KSc2NbO6 (P21/c) was studied in ML-HSE06 (remark: without LO-TO splitting), where its top optical phonon equals 808 cm⁻¹.
Within ML-r2SCAN+rVV10, WN(0001) (P-6m2)/BaTiO₃(100) (P4mm) (remark: this method failed a lab check) is found to have a work of separation of 3.17 J/m².
Os(0001) on Al-ended V2AlC(0001) (211 MAX structure) was studied in ML-r2SCAN+rVV10 (remark: this method failed a lab check), where its work of separation equals 4.85 J/m².
A titanium atom occupying an aluminum lattice site (Ti(Al)) in andalusite (Al₂O₅Si) was studied in ML-r2SCAN with HSE06 band edges (remark: further charges may be stable), where its transition level above valence band (0/-1) equals 6.16 eV.